Surrogate-model predictions

Within ML-estimated HSE06, the Fe–Na complex (Fe_Hf–Naᵢ) in baddeleyite-type hafnium oxide is found to have a binding energy (positive if they attract) (Fe_Hf(+1) + Na_i(+1) → Fe_Hf–Na_i(+2)) of 0.07 eV.